Values estimated by a neural network (not simulated directly)

| Formula | Space group | Theory | Remark | Result |
|---|---|---|---|---|
| β-Al0.5In0.25Ga1.25O3/β-(Al0.25Ga0.75)2O3 on a (010) β-Al0.75Ga1.25O3 substrate | - | an ML model of a dielectric-dependent hybrid with spin–orbit coupling | this method failed a lab check | hole barrier from the first layer into the second 0.07 eV |
| Tc8P21N3(010) surface | No. 51 | ML-r²SCAN | - | work function 4.95 eV |